Machine-learning estimates, not calculations

1. NbIr (110) grown on AlAs (110): ML-estimated r2SCAN+rVV10 (remark: this method failed a lab check: work of separation) ideal work of separation 2.69 J/m²
2. Lu (0001) grown on LaTe (100): ML-estimated r2SCAN+rVV10 ideal work of separation 1.49 J/m²
3. Rb2S (110) grown on YSF (10-10): ML-estimated r2SCAN+rVV10 ideal work of separation 0.7 J/m²
4. P-3m1 SnS2(0001) on Fd-3m Si(100): ML-estimated r2SCAN+rVV10 ideal work of separation 2.23 J/m²
5. LiBr (110) grown on MgF2 (110): ML-estimated r2SCAN+rVV10 ideal work of separation 0.48 J/m²
6. I4/m Hf5Te4(110) on P63mc MgTe(10-10): ML-estimated r2SCAN+rVV10 (remark: this method failed a lab check: work of separation) ideal work of separation 0.75 J/m²
7. Zr(0001) on KTaO3(110) (cubic perovskite structure): ML-estimated r2SCAN+rVV10 (remark: this method failed a lab check: a work of adhesion's change between two substrates) ideal work of separation 2.25 J/m²
8. NbIr (101) grown on YPt3 (111): ML-estimated r2SCAN+rVV10 ideal work of separation 4.64 J/m²
9. V3Sn (111) grown on K2SnCl6 (111): ML-estimated r2SCAN+rVV10 (remark: this method failed a lab check: work of separation) ideal work of separation 1.89 J/m²
10. Ir2Si (010) grown on ZrS3 (001): ML-estimated r2SCAN+rVV10 (remark: this method failed a lab check: work of separation) ideal work of separation 0.98 J/m²
11. Fm-3m NbC(100) on Pm-3m TiRu(111): ML-estimated r2SCAN+rVV10 ideal work of separation 3.32 J/m²
12. Sc(0001) on WC-ended W2C(110) (ζ-Fe2N structure): ML-estimated r2SCAN+rVV10 (remark: this method has passed no lab check, and failed one on pairs that react) ideal work of separation 4.36 J/m²